ML-r2SCAN gives Mn2ZnNi2AgRhAu (space group F-43m) a plasma frequency of 5.06 eV.
ML-r2SCAN gives Hf5MgC6 (space group C2/m, #12) a ħω_p (r²SCAN) of 4.54 eV.
ML-r²SCAN+rVV10 gives Sn5GaTe6 (space group C2/m, #12) a plasma frequency of 3.09 eV.
ML-r2SCAN gives AgNi7Zn6Ti2 (space group P-6m2, #187) a plasma frequency of 3.47 eV.
ML-r2SCAN gives Ba2AgIrRh (space group Pmmn) a plasma frequency of 3.07 eV.
ML-r2SCAN predicts that Bi2Zr6Hf4Sb3 (space group Pbam, #55) has a plasma frequency of 2.60 eV.
ML-r2SCAN gives IrRuNd2P2O2 (space group P-4m2, #115) a plasma frequency of 3.16 eV.
ML-r2SCAN gives PdZn3 (space group Pm-3m) a plasma frequency of 8.55 eV.
ML-r2SCAN gives Al8Au3Y3 (space group C2/m, #12) a plasma frequency of 3.26 eV.
ML-r2SCAN predicts that Y4IrCu3 (space group Im-3m) has a plasma frequency of 4.67 eV.
ML-r2SCAN predicts that AgCrZr2 (space group I4/mmm, #139) has a plasma frequency of 3.42 eV.
ML-r2SCAN predicts that Mg8Zr3Y (space group R3m, #160) has a plasma frequency of 2.35 eV.
ML-r2SCAN gives NiCu2Al7 (space group P4/mnc) a plasma frequency of 4.14 eV.
ML-r²SCAN+rVV10 gives Bi2ZnZr3Mg2Sb4 (space group P4/nmm, #129) a plasma frequency of 3.40 eV.
ML-r2SCAN gives Ag4Al6Y (space group P-6m2, #187) a plasma frequency of 4.43 eV.
ML-r2SCAN gives Al3RuLa2Ge4 (space group P-4m2, #115) a plasma frequency of 3.81 eV.
ML-r2SCAN gives Cu5NiSc6 (space group Cmmm, #65) a plasma frequency of 4.75 eV.
ML-r2SCAN gives GaCu2Sc (space group I4/mmm, #139) a plasma frequency of 4.93 eV.
ML-r²SCAN+rVV10 gives Sn3La10Sb3 (space group P-62m, #189) a plasma frequency of 1.87 eV.
ML-r2SCAN gives Y3Au2Al7 (space group Cmmm) a plasma frequency of 4.07 eV.
ML-r²SCAN, from the Fermi surface predicts that PrSc2Si4 (space group Cmcm) has a mean plasma frequency of 2.83 eV.
ML-r²SCAN+rVV10, from the Fermi surface gives BiLuSe2 (space group R-3m, #166) a mean plasma frequency of 4.07 eV.
ML-r2SCAN predicts that Bi3Pd12Y (space group P4/mmm, #123) has a plasma frequency of 3.02 eV.
ML-r2SCAN predicts that GaRu6Ni5 (space group Cmmm, #65) has a plasma frequency of 3.82 eV.